Estimated by a model fitted to DFT

{"compound": "monoclinic HfO2", "space_group": "P21/c", "system": "interstitial Cu next to interstitial Cu", "method": "estimated HSE06", "pairing energy for (Cu_i-Cu_i)^{×} from Cu_i′ + Cu_i^{•} (positive = bound) [eV]": 1.02}
{"compound": "β-SiC", "system": "Sc at the C position neighboring Al at the C position", "method": "surrogate HSE06", "remark": "shallow levels aren't counted", "transition level ε(+/2+) measured from the VBM [eV]": 0.78}